Rough figures, taken from calculations and perturbed at random

compound, space group, case, functional, remark, result
rhombohedral lanthanum aluminum oxide, R-3c, nitrogen–nitrogen complex (N_O–N_O), approximate hybrid DFT (HSE06), -, (-2/0) CTL below the CBM 2.58 eV
hafnium dioxide, Pca21, vacancy–silicon complex (V_O–Si_Hf), approximate hybrid DFT (HSE06), -, (+1/+2) CTL below the CBM 1.62 eV
C, Fd-3m, As on C's site next to Be on C's site, approximate hybrid DFT (HSE06), -, (-1/0) CTL below the CBM 3.14 eV
2H-tungsten diselenide, -, hydrogen–vacancy complex (H_i–V_W), approximate hybrid DFT (HSE06), -, (0/+1) CTL below the CBM 1.48 eV
germanium, -, carbon–vacancy pair (V_Ge–C_Ge), approximate hybrid DFT (HSE06), -, (-1/0) CTL below the CBM 0.85 eV
α-Al2O3, R-3c, interstitial O next to interstitial O, approximate hybrid DFT (HSE06), -, (+1/+2) CTL below the CBM 6.9 eV
alpha-quartz silicon dioxide, -, vacancy–zirconium complex (V_Si–Zr_Si), approximate hybrid DFT (HSE06), a lower state of Zr_Si–v_Si(+1) may be missing; Zr_Si–v_Si can rearrange into a lower defect, (0/+1) CTL below the CBM 7.14 eV
ordered Hf0.5Zr0.5O2, Pc, "tungsten–nitrogen complex (W_Hf–N_O), ordered alloy", approximate hybrid DFT (HSE06), the host may rearrange around N_O–W_Hf(+7); N_O–W_Hf(+7) may not be converged; N_O–W_Hf(+5) may not be converged; a level of N_O–W_Hf may be missing, (+5/+7) CTL below the CBM 5.53 eV